1. PuWIClO2 (P4/nmm): ML-r2SCAN C13 14 GPa